None of the values below was calculated or measured; each is a machine-learned estimate of what the named method would yield. Some random noise has been added.

For the neutral binding energy (referenced to the two isolated neutral defects, positive if pairing is favoured) for Cd occupying one C site and the Pd interstitial side by side in C, the ML-predicted HSE06 value is 3.6 eV.
The short answer is that the ML-predicted HSE06 pair stabilization energy (energy saved by combining two neutral defects into a neutral complex) for a defect pair in monolayer WS2 with an extra Ti atom on the monolayer next to a single F adatom is 5.1 eV.
We report the ML-predicted HSE06 neutral-state binding energy for the nearest-neighbour configuration of the O_i defect and Bi on the Al sublattice in α-Al2O3 as 3.8 eV.
Property: pair stabilization energy (energy saved by combining two neutral defects into a neutral complex); system: zinc-blende GaP with the Hf_Ga substitutional defect sitting right next to Cl at a site normally held by P; ML-predicted HSE06 value: 0.4 eV.
When the Mo monovacancy next to substitutional Na on the Mo site in bulk 2H-MoS2 (remark: all defects neutral) is treated with ML-predicted HSE06, the binding energy is 0.68 eV.
If ML-predicted HSE06 is used for a defect pair in monolayer WS2 with an empty W lattice site next to substitutional Bi on the S site, the resulting pair stabilization energy (energy saved by combining two neutral defects into a neutral complex) is 1.74 eV.
For interstitial Co paired with the W-on-Cd substitution at nearest-neighbour distance in CdTe (F-43m), the ML-predicted HSE06 complex binding energy (sum of the two neutral formation energies minus that of the neutral pair) is 1.81 eV.
The value we adopt for the ML-predicted HSE06 pair binding energy of the B interstitial directly beside As on the O sublattice in rutile GeO2 (remark: all defects neutral) is about 2.0 eV.
